Estimated by a model fitted to DFT

According to ML-predicted HSE, Zr on Si's site next to interstitial Cl in diamond cubic Si (Fd-3m) has a pair binding energy (positive if bound) for Zr_Si⁰ + Cl_i⁰ -> (Zr_Si–Cl_i)⁰ of 0.47 eV.
According to surrogate HSE, the (Si_Y–Ni_i) defect complex in cubic yttrium oxide (Ia-3, No. 206) has a pair binding energy (positive if bound) for Si_Y⁺¹ + Ni_i⁰ -> (Si_Y–Ni_i)⁺¹ of 1.08 eV.
According to surrogate HSE, the (F_Si–Li_i) defect complex in 3C-silicon carbide (F-43m, No. 216) has a pair binding energy (positive if bound) for F_Si⁺² + Li_i⁺¹ -> (F_Si–Li_i)⁺³ of -0.04 eV.
According to ML-estimated HSE, the (Cu_i–Li_i) defect complex in monoclinic hafnium oxide (P21/c, No. 14) has a pair binding energy (positive if bound) for Cu_i⁺³ + Li_i⁺¹ -> (Cu_i–Li_i)⁺⁴ of -0.4 eV.
According to surrogate HSE, the (C_La–C_La) defect complex in rhombohedral perovskite lanthanum aluminate has a pair binding energy (positive if bound) for neutral pair from neutral constituents of 3.44 eV.
According to ML-HSE, Be on Zr's site next to interstitial Cr in HfZrO4 (Pc) (an ordered alloy) has a pair binding energy (positive if bound) for Be_Zr⁰ + Cr_i⁺⁴ -> (Be_Zr–Cr_i)⁺⁴ of 3.43 eV.
At the ML-HSE level, the (Re_Ga–Li_i) defect complex in gallium nitride (GaN) shows a pair binding energy (positive if bound) for Re_Ga⁺² + Li_i⁺¹ -> (Re_Ga–Li_i)⁺³ of -0.87 eV.
At the surrogate HSE level, the (Cu_i–Li_i) defect complex in germanium (Ge) shows a pair binding energy (positive if bound) for Cu_i⁺¹ + Li_i⁺¹ -> (Cu_i–Li_i)⁺² of -0.13 eV.
According to ML-estimated HSE, the (Cd_Zn–Mo_Zn) defect complex in zinc oxide (ZnO) has a pair binding energy (positive if bound) for Cd_Zn⁰ + Mo_Zn⁺¹ -> (Cd_Zn–Mo_Zn)⁺¹ of 0.14 eV.
At the ML-predicted HSE level, the (Li_Zn–Mn_i) defect complex in IGZO (InGaZnO4) (P2/m, No. 10) (atomically ordered alloy) shows a pair binding energy (positive if bound) for Li_Zn⁻¹ + Mn_i⁺¹ -> (Li_Zn–Mn_i)⁰ of 0.86 eV.
At the ML-HSE level, the (Ca_Cd–P_Cd) defect complex in cadmium telluride (CdTe) shows a pair binding energy (positive if bound) for neutral pair from neutral constituents of 0.25 eV.
According to ML-predicted HSE, the (W_Si–V_N) defect complex in sinoite (disilicon dinitride oxide) has a pair binding energy (positive if bound) for W_Si⁰ + V_N⁻¹ -> (W_Si–V_N)⁻¹ of 2.37 eV.